Estimated by a model fitted to DFT

S_O–V_O pair, q = +2 in rutile GeO2 was studied in ML-predicted HSE06, where its diffusion barrier equals 2.51 eV.